Approximate values: calculated results with some random noise added.

At the approximate r2SCAN meta-GGA level, the shift of the band offsets (Ge less Si0.25Ge0.75) for substitutional Pb on Ge or Si sites at the Ge/Si0.25Ge0.75(001) interface (at a coverage of 1.59 × 10¹⁴ atoms cm⁻²) (remark: the alloy is an ordered stand-in) is about 0.0 eV.
Density functional theory with approximate HSE06 hybrid DFT puts the shift of the band offsets (In0.5Al0.5As less In0.5Ga0.5As) for Sb replacing As at the interface between In0.5Al0.5As and the In0.5Ga0.5As(001) substrate (at a coverage of 1.44 × 10¹⁴ atoms cm⁻²) at 0.00 eV.
In the approximate r2SCAN meta-GGA description of interfacial Fe occupying Ga or In lattice sites in the In0.25Ga0.75N/GaN(0001) heterostructure (at a coverage of 2.85 × 10¹⁴ atoms cm⁻²) (remark: a nearly equal site gives another shift), the shift of the band offsets (In0.25Ga0.75N less GaN) is -0.01 eV.
The approximate HSE06 hybrid DFT data give the shift of the band offsets (In0.25Ga0.75As less GaAs) for an interstitial hydrogen atom at the interface of In0.25Ga0.75As grown on (001)-oriented GaAs (at a coverage of 1.56 × 10¹⁴ atoms cm⁻²) as 0.0 eV.
The table lists the approximate r2SCAN meta-GGA shift of the band offsets (Ge less Si0.25Ge0.75) for substitutional C on Ge or Si sites at the Ge/Si0.25Ge0.75(001) interface (at a coverage of 1.59 × 10¹⁴ atoms cm⁻²) (remark: the alloy is an ordered stand-in) as -0.02 eV.
At the approximate r2SCAN meta-GGA level, the shift of the band offsets (GaAs less Ge) for an interstitial oxygen impurity at the film-substrate interface of GaAs on Ge(110) (at a coverage of 1.46 × 10¹⁴ atoms cm⁻²) is 0.0 eV.
We consider interfacial In occupying Al or Ga lattice sites in the Al0.25Ga0.75As/GaAs(001) heterostructure (at a coverage of 1.56 × 10¹⁴ atoms cm⁻²), for which the approximate HSE06 hybrid DFT shift of the band offsets (Al0.25Ga0.75As less GaAs) is 0.00 eV.
Approximate HSE06 hybrid DFT shift of the band offsets (Si0.5Ge0.5 less Ge) for Pb_Ge or Pb_Si at the Si0.5Ge0.5/Ge(001) heterointerface (at a coverage of 1.55 × 10¹⁴ atoms cm⁻²) (remark: the alloy is an ordered stand-in): 0.01 eV.
If you need the shift of the band offsets (In0.5Ga0.5As less InP) for interfacial Bi occupying As or P lattice sites in the In0.5Ga0.5As/InP(001) heterostructure (at a coverage of 1.43 × 10¹⁴ atoms cm⁻²), approximate HSE06 hybrid DFT gives about 0.0 eV.
With exchange and correlation described by approximate HSE06 hybrid DFT, the shift of the band offsets (InAs less GaSb) for Cl as an interstitial at the interface of InAs on GaSb(001) (1.33×10¹⁴ per cm²) is about 0.16 eV.
With approximate r2SCAN meta-GGA, the shift of the band offsets (AlAs less GaAs) for interfacial In occupying Al or Ga lattice sites in the AlAs/GaAs(001) heterostructure (at a coverage of 1.56 × 10¹⁴ atoms cm⁻²) is 0.01 eV.
